At the ML-r²SCAN+rVV10 level, 1L-h-BN in contact with NbSe2 shows a Wad (unrelaxed) of 0.27 J m⁻².
According to ML-r²SCAN+rVV10, MnIn31Sb32 (#215) has a bulk modulus of 46.0 GPa.
At the ML model of a learned potential level, a-Si20.3Al13.6Y2.9O58.7N4.4 shows a ρ of 2.73 g/cm³.
According to ML-HSE06 + SOC, the junction between MgSe1−xTex (x = 0.5625) and ZnxCd1−xTe (x = 0.75) (substrate: In0.55Ga0.45As(001)) (remark: this method failed a lab check) has a conduction band offset (second layer relative to the first layer) of -0.04 eV.
According to ML-r²SCAN+rVV10, R-3m Ti5Al2C3(0001) on R-3m NaTlO2(10-14) (remark: this method failed a lab check) has a work of interfacial separation of 5.19 J m⁻².
According to ML-DFT-r2SCAN, Er4FeGe4Bi4 (#25) has an E_f of -0.54 eV per atom.
According to ML-r²SCAN with HSE06 band edges, Zn on Se's site in ZnBeSe2 (Pna21) (remark: further charges may be stable) has a (0/1-) defect level above the top of the valence band of 2.45 eV.
According to ML-r²SCAN with HSE06 band edges, sulfur on the beryllium site (SBe) in Mg4Be4SeS7 (#33) (remark: further charges may be stable) has a (1+/0) defect level above the top of the valence band of 1.08 eV.